# Output of a DFT surrogate for materials that may not exist (not simulated directly)

We ran ML-PBEsol on SrPd2Ga [R-3m] and found that its resistivity at 300 K is 11.7 μΩ cm.
When YPdSb2 [P4/nmm] is calculated with ML-r2SCAN, the resistivity at 300 K is 52 μΩ cm.
When rhombohedral Ca$_2$Pt$_3$Sn [R-3m, rhombohedral] is calculated with ML-r2SCAN, the resistivity at 300 K is 17.7 μΩ cm.
We ran ML-PBEsol on tetragonal Mg$_7$Sc$_7$Ag$_3$Pd$_4$Au$_2$ [P4mm, tetragonal] and found that its resistivity at 300 K is 19.6 μΩ cm.